Machine-learning estimates.

Ba$_{3}$Si$_{5}$ (barium silicide) in Cmcm, no. 63, (111)-oriented surface / ML-r2SCAN / ΔE_F* (r2SCAN): -2.52 eV
GdHoNb$_{3}$Al$_{8}$ intermetallic in Pmm2, no. 25, (103)-oriented surface / an ML model of the study of adsorption in HSE06+D4 (starting from r2SCAN's structures) / fluorine adsorption energy E$_{ads}$ at the HSE06-D4 level: -2.37 eV
Hf$_{3}$InC (hafnium indium carbide) in Cmcm, no. 63, (001)-oriented surface / an ML model of the study of adsorption in HSE06+D4 (starting from r2SCAN's structures) / HSE06-D4 adsorption energy of CH$_{3}$: -0.62 eV
CaP2 in C2/c, (11-1) surface / an ML model of the study of adsorption in HSE06 (starting from r2SCAN's structures) / energy of sulfur adsorption with the Heyd–Scuseria–Ernzerhof (HSE06) functional: -0.95 eV
O1 Sc2 Si1 Sn1 Tb2(100) surface in C2/m, no. 12 / ML-RPBE / adsorption energy of atomic nitrogen at the GGA-RPBE level: -1.03 eV
C1 N3 Sc4(01$\bar{1}$8) surface in R$\bar{3}$m, no. 166 / ML-RPBE / adsorption energy of atomic oxygen at the GGA-RPBE level: -1.09 eV
CrRuIr$_{4}$ intermetallic in C2/m, no. 12, (100)-oriented surface / ML-RPBE / RPBE adsorption energy of CH$_{3}$: 0.53 eV
Al2Pd2In in P4/mbm, (211) surface / ML-RPBE / RPBE adsorption energy of CH$_{3}$: 0.68 eV
ScHf4N4 in C2/m, (111) surface / ML-RPBE / adsorption energy of atomic sulfur at the GGA-RPBE level: -3.27 eV
Zr$_{6}$InPbC (zirconium indium lead carbide) in P4$_{2}$/mmc, no. 131, (001)-oriented surface / ML-RPBE / RPBE adsorption energy of CO: -2.99 eV
Ba2 O6 P1 Tl1(31$\bar{1}$) surface in C2/m, no. 12 / ML-r2SCAN / ΔE_Cl* (r2SCAN): -0.20 eV
BaAu$_{2}$Al$_{4}$ intermetallic in Pnma, no. 62, (001)-oriented surface / ML-RPBE / RPBE adsorption energy of CH$_{3}$: 0.45 eV
copper (Cu), (111)-oriented surface / an ML model of the study of adsorption in HSE06+D4 (starting from r2SCAN's structures) / HSE06-D4 adsorption energy of CO: -0.91 eV
ScAu4P2 in P42/mnm, (211) surface / ML-r2SCAN / *NH$_{3}$ adsorption energy ΔE from r2SCAN: -1.21 eV
In4 Ni3 Si1 Tb4(111) surface in P4/mmm, no. 123 / an ML model of the study of adsorption in HSE06+D4 (starting from r2SCAN's structures) / HSE06-D4 adsorption energy of H$_{2}$O: -0.96 eV
TaRhCu in Cmcm, (101) surface / ML-RPBE / adsorption energy of atomic chlorine at the GGA-RPBE level: -1.76 eV
LiCuGa$_{2}$S$_{4}$ (lithium copper gallium sulfide) in I$\bar{4}$, no. 82, (110)-oriented surface / ML-BEEF-vdW, on RPBE's structures / energy of adsorption E$_{ad}$ of hydrogen at the BEEF-vdW level: 0.28 eV
Al$_{5}$BiP$_{4}$ (aluminum bismuth phosphide) in Cmc2$_{1}$, no. 36, (001)-oriented surface / ML-RPBE / adsorption energy of atomic hydrogen at the GGA-RPBE level: 0.13 eV
HfTi2Nb3 in C2/m, (100) surface / ML-RPBE / adsorption energy of atomic nitrogen at the GGA-RPBE level: -2.80 eV
LaMn4Si2 in P42/mnm, (110) surface / ML-RPBE / adsorption energy of atomic oxygen at the GGA-RPBE level: -1.87 eV
trivanadium tetrasulfide (V$_{3}$S$_{4}$) in I$\bar{4}$3m, no. 217, (100)-oriented surface / ML-RPBE / adsorption energy of atomic sulfur at the GGA-RPBE level: -0.20 eV
B3 Ca5 Ni2 O16 Sc3(100) surface in P$\bar{1}$, no. 2 / an ML model of the study of adsorption in HSE06+D4 (starting from r2SCAN's structures) / hydrogen adsorption energy E$_{ads}$ at the HSE06-D4 level: -0.12 eV
V4Pt2CN in P-3m1, (10-10) surface / an ML model of the study of adsorption in HSE06 (starting from r2SCAN's structures) / energy of hydrogen adsorption with the Heyd–Scuseria–Ernzerhof (HSE06) functional: -0.87 eV
Ti$_{8}$VGa$_{2}$ intermetallic in Immm, no. 71, (011)-oriented surface / ML-RPBE / adsorption energy of atomic chlorine at the GGA-RPBE level: -2.52 eV